Machine-learning estimates, not calculations

body-centered cubic V(100) on top of cubic V3Sb(100) by estimated r²SCAN+rVV10 -> ideal work of separation 4.44 J/m2
tetragonal V3B2(110) on top of hexagonal AlB2(0001) by estimated r²SCAN+rVV10 -> ideal work of separation 5.88 J/m2
P-3m1 PtSe2(0001) on P63/mmc Tb(0001) by estimated r²SCAN+rVV10 -> ideal work of separation 2.54 J/m2
Fm-3m Al(111) on Fm-3m Rb2SnCl6(100) by estimated r²SCAN+rVV10 (remark: this method failed a lab check: work of separation) -> ideal work of separation 0.23 J/m2